Output of a DFT surrogate for materials that may not exist (not simulated directly):

When Ca2SnS2O2 in Cm is calculated with ML-r2SCAN, the static εr is 16.

When KCu2VS4 (1 1 0) in Fmm2 (from the bulk band edges) is calculated with ML-r2SCAN, the IP is 4.7 eV.

When a Rh2Sn contact on β-Ga2O3(-201) is calculated with ML-r²SCAN with HSE06 band edges (remark: this method failed a lab check), the n-type Schottky barrier is 0.8 eV.

When an O atom occupying a P lattice site (O(P)) in BeCdSi2P4 in I-4 (in the growth that favours it most) is calculated with ML-r²SCAN with HSE06 band edges (remark: further charges may be stable), the defect formation energy E^f for a mid-gap Fermi level is 2.6 eV.

When Y4SiC4 in P63mc is calculated with ML-r²SCAN, quasi-harmonic to first order, the r²SCAN orientation-averaged coefficient of linear thermal expansion at 300 K is 7 10⁻⁶/K.

When RbBaBr3 in Pnma is calculated with ML-r²SCAN+rVV10, the valence-band hole effective mass is 7 mₑ.

We ran ML-r2SCAN on NiInCr4S8 in F-43m (at 300 K) and found that its phonon thermal conductivity of the isotopically pure crystal is 12 W/mK.

We ran ML-r²SCAN+D3 on a-Si0.17Sb0.19S0.64 (remark: a learned potential made the glass) and found that its energy of formation is -0.4 eV atom⁻¹.

When Y8BiSc7O24 (1 0 0) in P-1 is calculated with ML-r2SCAN, the IP is 5.3 eV.

When Ag(001) on Sc2O3(110) is calculated with ML-r²SCAN+rVV10 with HSE06 band edges, the n-type Schottky barrier is 2.4 eV.

We ran ML-HSE06 on Tl2CrO4 in C2/m and found that its clamped-ion dielectric permittivity ε(∞) is 4.5.

We ran ML-r2SCAN on BaNH (barium imide) in Pnma and found that its valence-band hole effective mass is 1.2 mₑ.